Values estimated by a neural network for real and hypothetical materials (not simulated directly)

With ML-r2SCAN, we obtain for Rh$_5$Sc$_9$Y$_6$ (space group R-3, rhombohedral) a plasma frequency of 1.48 eV.

With ML-r2SCAN+rVV10, we obtain for single-layer WSSe (S side down)/Mo(111) a unrelaxed work of separation of 1.84 J/m².